Estimated by a model fitted to DFT

K2PtCl6(110) on a tetragonal BaTiO3(110) substrate was studied in ML-r²SCAN+rVV10, where its work of separation equals 0.38 J m⁻². Fm-3m Co2MnGe(100) on Fd-3m MgAl2O4(100) was studied in ML-r²SCAN+rVV10 (remark: this method failed a lab check: work of separation), where its work of separation equals 2.45 J m⁻². Within ML-r²SCAN+rVV10, AuSn4(110) on a Sr2Nb5O9(001) substrate is found to have a work of separation of 0.96 J m⁻². Ta5Ge3(110) on a Mo5Ge3(110) substrate was studied in ML-r²SCAN+rVV10, where its work of separation equals 4.72 J m⁻². Within ML-r²SCAN+rVV10, ScS(100) on a Ba2NF(10-14) substrate (remark: this method failed a lab check: work of separation) is found to have a work of separation of 0.87 J m⁻². the W(110)–SnO2-terminated BaSnO3(001) (cubic perovskite type) interface was studied in ML-r²SCAN+rVV10 (remark: this method failed a lab check: a work of adhesion's change between two substrates), where its work of separation equals 2.64 J m⁻². In(110) on a MnF2(101) substrate was studied in ML-r²SCAN+rVV10 (remark: this method failed a lab check: work of separation), where its work of separation equals 0.46 J m⁻². Nb(110) on a NiS(02-21) substrate was studied in ML-r²SCAN+rVV10, where its work of separation equals 4.08 J m⁻². Within ML-r²SCAN+rVV10, I4/mmm NbPd3(101) on P6/mmm NbB2(11-20) is found to have a work of separation of 4.35 J m⁻². Si3Ge(112) [diamond structure (110)] on a La2Hf2O7(110) substrate was studied in ML-r²SCAN+rVV10, where its work of separation equals 1.28 J m⁻². Within ML-r²SCAN+rVV10, ScPt3(100) on a ZnGeP2(100) substrate (remark: this method failed a lab check: work of separation) is found to have a work of separation of 2.95 J m⁻². BaZnOS(001) on a CsBr(110) substrate was studied in ML-r²SCAN+rVV10, where its work of separation equals 0.28 J m⁻². Within ML-r²SCAN+rVV10, Sb2Te(0001) on a PbTi3O7(101) substrate (remark: this method failed a lab check: work of separation) is found to have a work of separation of 0.33 J m⁻². Within ML-r²SCAN+rVV10, CoSi2(110) on a Sn(100) substrate is found to have a work of separation of 1.75 J m⁻². Within ML-r²SCAN+rVV10, Zr(0001) on W-ended WC(0001) (tungsten carbide structure) (remark: this method has passed no lab check, and failed one on pairs that react) is found to have a work of separation of 4.53 J m⁻². Within ML-r²SCAN+rVV10, the Y(0001)–LiAlO2(100) (γ-LiAlO2 type) interface (remark: this method failed a lab check: a work of adhesion's change between two substrates) is found to have a work of separation of 0.74 J m⁻². I41/amd LuVO4(110) on R-3m RbLuS2(10-11) was studied in ML-r²SCAN+rVV10, where its work of separation equals 0.4 J m⁻². Within ML-r²SCAN+rVV10, Ca2AsI(0001) on a hexagonal BN(0001) substrate is found to have a work of separation of 0.2 J m⁻². Within ML-r²SCAN+rVV10, Fm-3m Pd(100) on Pnma Sr2Sn(001) (remark: this method failed a lab check: work of separation) is found to have a work of separation of 2.78 J m⁻². Within ML-r²SCAN+rVV10, SrHg(100) on an α-W(110) substrate is found to have a work of separation of 2.47 J m⁻². Within ML-r²SCAN+rVV10, R-3 ZnSnF6(01-12) on R-3c PrAlO3(10-14) is found to have a work of separation of 1.38 J m⁻². PdSi(101) on a NbGe2(10-11) substrate was studied in ML-r²SCAN+rVV10, where its work of separation equals 2.37 J m⁻². Within ML-r²SCAN+rVV10, NbGa3(001) on a tetragonal GeO2(100) substrate (remark: this method failed a lab check: work of separation) is found to have a work of separation of 1.28 J m⁻². Within ML-r²SCAN+rVV10, SrRuO3(010) on a Si3Ge(110) [diamond structure (100)] substrate (remark: this method failed a lab check: work of separation) is found to have a work of separation of 2.93 J m⁻². Fd-3m ZrW2(111) on Cmcm NiB(010) was studied in ML-r²SCAN+rVV10, where its work of separation equals 4.38 J m⁻². Within ML-r²SCAN+rVV10, Ta3B2(110) on a Zr2InN(0001) substrate is found to have a work of separation of 4.95 J m⁻². Within ML-r²SCAN+rVV10, Os(10-11) on a BaMoO3(111) substrate is found to have a work of separation of 4.22 J m⁻². Within ML-r²SCAN+rVV10, Pd7Se4(010) on a ZrNi3(10-10) substrate is found to have a work of separation of 3.12 J m⁻². ZrSi(010) on an IrSi(101) substrate was studied in ML-r²SCAN+rVV10, where its work of separation equals 2.91 J m⁻². Within ML-r²SCAN+rVV10, R-3m LiCoO2(10-14) on Fm-3m MgSe(100) is found to have a work of separation of 0.49 J m⁻². Within ML-r²SCAN+rVV10, Cs2GeF6(110) on a GaO2H(100) substrate is found to have a work of separation of 0.38 J m⁻². the Co(0001)–MgCO3(10−14) (calcite type) interface was studied in ML-r²SCAN+rVV10 (remark: this method failed a lab check: a work of adhesion's change between two substrates), where its work of separation equals 0.52 J m⁻².